Neural-network predictions for possibly hypothetical materials (not first-principles results):

When Sc4SnN3(0001) surface (space group P63/mmc) is calculated with ML-RPBE, the adsorption energy of atomic hydrogen at the GGA-RPBE level is -1.28 eV.

When Cu3Sn(10-12) surface (space group P63/mmc) is calculated with ML-RPBE, the RPBE-calculated adsorption energy E_ads for CO is -0.50 eV.